Estimated by a model fitted to DFT

| compound | space group | system | functional | result |
|---|---|---|---|---|
| 2H-WS2 | P63/mmc | defect pair of an Y-for-W substitution and a K-for-W substitution | ML-predicted HSE06 | binding energy of the complex (isolated defects minus complex) for n-type limit, E_F = E_c -0.95 eV |
| α-quartz SiO2 | - | defect pair of Na at an interstitial site and C at an interstitial site | estimated HSE06 | binding energy of the complex (isolated defects minus complex) for E_F = E_v + E_g/2 0.48 eV |
| wurtzite GaN | P63mc | Be on Ga's site next to Zr on Ga's site | surrogate HSE06 | binding energy of the complex (isolated defects minus complex) for p-type limit, E_F = E_v 0.19 eV |
| monoclinic ZrO2 | P21/c | Ba on Zr's site next to Ti on Zr's site | ML-estimated HSE06 | binding energy of the complex (isolated defects minus complex) for neutral pair from neutral constituents 1.01 eV |
| cubic Y2O3 | Ia-3 | C on Y's site next to Ta on Y's site | ML-predicted HSE06 | binding energy of the complex (isolated defects minus complex) for (C(Y)–Ta(Y))× formed from C(Y)′ + Ta(Y)• 1.78 eV |
| tetragonal SnO | - | defect pair of an Y-for-Sn substitution and a Si-for-Sn substitution | ML-predicted HSE06 | binding energy of the complex (isolated defects minus complex) for (Si(Sn)–Y(Sn))• formed from Si(Sn)× + Y(Sn)• 0.18 eV |
| rutile GeO2 | P42/mnm | Zr on Ge's site next to a vacancy of O | estimated HSE06 | binding energy of the complex (isolated defects minus complex) for (Zr(Ge)–V(O))•• formed from Zr(Ge)× + V(O)•• 0.05 eV |
| β-Si3N4 | P63/m | defect pair of H at an interstitial site and a Ta-for-Si substitution | surrogate HSE06 | binding energy of the complex (isolated defects minus complex) for (Ta(Si)–H(i))′′ formed from Ta(Si)′ + H(i)′ 0.61 eV |
| zinc blende InP | F-43m | defect pair of a S-for-P substitution and an As-for-In substitution | ML-HSE06 | binding energy of the complex (isolated defects minus complex) for p-type limit, E_F = E_v -0.82 eV |
| bixbyite In2O3 | Ia-3 | defect pair of H at an interstitial site and a Be-for-In substitution | surrogate HSE06 | binding energy of the complex (isolated defects minus complex) for n-type limit, E_F = E_c 1.11 eV |
| c-Si | - | defect pair of Fe at an interstitial site and vanadium on a lattice site | ML-estimated HSE06 | binding energy of the complex (isolated defects minus complex) for (vanadium(Si)–Fe(i))• formed from vanadium(Si)× + Fe(i)• 0.71 eV |
| β-Ga2O3 | C2/m | defect pair of F at an interstitial site and a Ti-for-Ga substitution | ML-estimated HSE06 | binding energy of the complex (isolated defects minus complex) for (Ti(Ga)–F(i))′ formed from Ti(Ga)× + F(i)′ 0.32 eV |